Output of a DFT surrogate for real and hypothetical materials (not simulated directly)

* amorphous Sb34Ga6Te41Se19: ML-r²SCAN+D3 (remark: a learned potential made the glass) predicted band gap excluding tail states 1.13 eV
* monoclinic NaThIn2Se3Cl3 (Pc), interstitial H atom (H_i), growth conditions giving the lowest defect formation energy: ML-r²SCAN+rVV10 with HSE06 band edges (remark: further charges may be stable) midgap formation energy 1.29 eV
* rhombohedral Zr3O(10-11) on a tetragonal Ag2BaGeS4(100) substrate: ML-r²SCAN+rVV10 (remark: this method failed a lab check) interfacial work of separation 2.51 J m⁻²
* Sr2GaSbP (P21/m): ML-r²SCAN+rVV10 bulk modulus K 37.0 GPa
* HgCdS (Hg content 6.25%)/InGaAs (In content 75%) interface, pseudomorphic on InP(001): ML-HSE06 + SOC (remark: this method failed a lab check) conduction-band offset (second layer minus the first layer) -0.16 eV
* amorphous Al71Y22B7 oxynitride with 50% N: ML-DFT (r2SCAN) (remark: a learned potential made the glass) ε(0) 11.9
* amorphous Nb61Ga25Te14: ML-r²SCAN+rVV10 (remark: a learned potential made the glass) E-modulus 117 GPa
* orthorhombic SmHfO2N (Pmn2_1): ML-DFT (r2SCAN) heat of formation -3.13 eV atom⁻¹